Surrogate-model predictions for real and hypothetical materials (not simulated directly):

When amorphous Zr58Mo32B10 oxide is calculated with ML-r2SCAN with HSE06's shift (remark: a learned potential made the glass; this method failed a lab check), the predicted Tauc gap is 4.04 eV.

We ran ML-r2SCAN with HSE06's shift on melt-quenched amorphous Ta13As47Se40 (at.%) (remark: a learned potential made the glass; this method failed a lab check) and found that its predicted Tauc gap is 1.34 eV.

When melt-quenched amorphous (TiO2)0.41(GeO2)0.33(HfO2)0.26 is calculated with ML-r2SCAN with HSE06's shift (remark: a learned potential made the glass; this method failed a lab check), the predicted Tauc gap is 4.36 eV.

When melt-quenched amorphous (PbO)0.795(Ta2O5)0.205 is calculated with ML-r2SCAN with HSE06's shift (remark: a learned potential made the glass; this method failed a lab check), the predicted Tauc gap is 3.41 eV.

When melt-quenched amorphous (ZrO2)0.57(Nb2O5)0.163(SrO)0.267 is calculated with ML-r2SCAN with HSE06's shift (remark: a learned potential made the glass; this method failed a lab check), the predicted Tauc gap is 4.63 eV.

We ran ML-r2SCAN with HSE06's shift on glassy Hf–Zr–Al–La–O (16.4 at.% Hf, 8.7 at.% Zr, 6.6 at.% Al, 3.1 at.% La and 65 at.% O) (remark: a learned potential made the glass; this method failed a lab check) and found that its predicted Tauc gap is 5.39 eV.

When melt-quenched amorphous Si0.88Al0.12O1.094N0.564 is calculated with ML-r2SCAN with HSE06's shift (remark: a learned potential made the glass; this method failed a lab check), the predicted Tauc gap is 5.53 eV.

When melt-quenched amorphous (SnO2)0.76(BaO)0.24 is calculated with ML-r2SCAN with HSE06's shift (remark: a learned potential made the glass; this method failed a lab check), the predicted Tauc gap is 2.70 eV.

We ran ML-r2SCAN with HSE06's shift on melt-quenched amorphous (ZnO)0.34(WO3)0.31(SiO2)0.28(SnO2)0.07 (remark: a learned potential made the glass; this method failed a lab check) and found that its predicted Tauc gap is 4.36 eV.

When melt-quenched amorphous (Y2O3)0.54(La2O3)0.23(SiO2)0.23 is calculated with ML-r2SCAN with HSE06's shift (remark: a learned potential made the glass; this method failed a lab check), the predicted Tauc gap is 5.40 eV.

When amorphous Ta35Sb7Se40Te18 is calculated with ML-r2SCAN with HSE06's shift (remark: a learned potential made the glass; this method failed a lab check), the predicted Tauc gap is 1.71 eV.

We ran ML-r2SCAN with HSE06's shift on melt-quenched amorphous Hf0.76La0.24O1.438N0.295 (remark: a learned potential made the glass; this method failed a lab check) and found that its predicted Tauc gap is 3.99 eV.

We ran ML-r2SCAN with HSE06's shift on amorphous Hf70La30 oxynitride with 28% N (remark: a learned potential made the glass; this method failed a lab check) and found that its predicted Tauc gap is 3.64 eV.

We ran ML-r2SCAN with HSE06's shift on melt-quenched amorphous Hf0.66Sc0.34O0.934N0.597 (remark: a learned potential made the glass; this method failed a lab check) and found that its predicted Tauc gap is 3.43 eV.

When melt-quenched amorphous (Al2O3)0.59(Bi2O3)0.34(Nb2O5)0.07 is calculated with ML-r2SCAN with HSE06's shift (remark: a learned potential made the glass; this method failed a lab check), the predicted Tauc gap is 3.88 eV.

We ran ML-r2SCAN with HSE06's shift on amorphous Ti51Ni49 oxide (remark: a learned potential made the glass; this method failed a lab check) and found that its predicted Tauc gap is 3.91 eV.

When melt-quenched amorphous Ge11Si51Te38 (at.%) is calculated with ML-r2SCAN with HSE06's shift (remark: a learned potential made the glass; this method failed a lab check), the predicted Tauc gap is 0.90 eV.

We ran ML-r2SCAN with HSE06's shift on melt-quenched amorphous (SiO2)0.639(Al2O3)0.279(B2O3)0.082 (remark: a learned potential made the glass; this method failed a lab check) and found that its predicted Tauc gap is 6.56 eV.

When melt-quenched amorphous (SiO2)0.907(B2O3)0.049(La2O3)0.044 is calculated with ML-r2SCAN with HSE06's shift (remark: a learned potential made the glass; this method failed a lab check), the predicted Tauc gap is 6.81 eV.

When amorphous Al45La43Ba12 oxynitride with 32% N is calculated with ML-r2SCAN with HSE06's shift (remark: a learned potential made the glass; this method failed a lab check), the predicted Tauc gap is 3.48 eV.

When glassy Hf–Y–O–N (33.9 at.% Hf, 9.6 at.% Y, 5.7 at.% O and 50.9 at.% N) is calculated with ML-r2SCAN with HSE06's shift (remark: a learned potential made the glass; this method failed a lab check), the predicted Tauc gap is 2.78 eV.

When melt-quenched amorphous Hf0.85Zr0.15O1.405N0.396 is calculated with ML-r2SCAN with HSE06's shift (remark: a learned potential made the glass; this method failed a lab check), the predicted Tauc gap is 3.78 eV.

When melt-quenched amorphous (ZnO)0.57(GeO2)0.22(WO3)0.21 is calculated with ML-r2SCAN with HSE06's shift (remark: a learned potential made the glass; this method failed a lab check), the predicted Tauc gap is 4.01 eV.

We ran ML-r2SCAN with HSE06's shift on melt-quenched amorphous Ga11Te44S45 (at.%) (remark: a learned potential made the glass; this method failed a lab check) and found that its predicted Tauc gap is 0.69 eV.

We ran ML-r2SCAN with HSE06's shift on melt-quenched amorphous (SiO2)0.684(Ta2O5)0.171(B2O3)0.145 (remark: a learned potential made the glass; this method failed a lab check) and found that its predicted Tauc gap is 5.34 eV.

We ran ML-r2SCAN with HSE06's shift on amorphous La53Zr30Bi17 oxide (remark: a learned potential made the glass; this method failed a lab check) and found that its predicted Tauc gap is 3.90 eV.

We ran ML-r2SCAN with HSE06's shift on amorphous Si56Ni18Hf17Al9 oxynitride with 18% N (remark: a learned potential made the glass; this method failed a lab check) and found that its predicted Tauc gap is 4.59 eV.

When melt-quenched amorphous HfO2–TeO2 (87 mol% HfO2, 13 mol% TeO2) is calculated with ML-r2SCAN with HSE06's shift (remark: a learned potential made the glass; this method failed a lab check), the predicted Tauc gap is 4.46 eV.

We ran ML-r2SCAN with HSE06's shift on amorphous Hf60Al16Ta13Sc11 oxide (remark: a learned potential made the glass; this method failed a lab check) and found that its predicted Tauc gap is 5.13 eV.

We ran ML-r2SCAN with HSE06's shift on amorphous B61Hf39 oxynitride with 32% N (remark: a learned potential made the glass; this method failed a lab check) and found that its predicted Tauc gap is 4.28 eV.

When melt-quenched amorphous (Y2O3)0.305(SiO2)0.473(Al2O3)0.221 is calculated with ML-r2SCAN with HSE06's shift (remark: a learned potential made the glass; this method failed a lab check), the predicted Tauc gap is 6.15 eV.

When amorphous Fe55Hf29La12Si4 oxide is calculated with ML-r2SCAN with HSE06's shift (remark: a learned potential made the glass; this method failed a lab check), the predicted Tauc gap is 4.24 eV.